* Y3Zn4Sb5O13 (P2_12_12_1): ML-r2SCAN shifted to the HSE06 gap n (E ∥ c, λ = 589 nm) 2.54
* hexagonal MoS2(0001)/orthorhombic Y3TaO7(100) junction: ML-r2SCAN+rVV10 interface dipole Δ 0.51 eV
* Ba2ZnGe2 (C2/m): ML-DFT-r2SCAN lowest principal unscreened plasma frequency 0.89 eV
* Mg2SnSiN4 (Pmn2_1), T = 300 K: ML-DFT-r2SCAN phonon thermal conductivity for a grain size of 100 nm 14.7 W m⁻¹ K⁻¹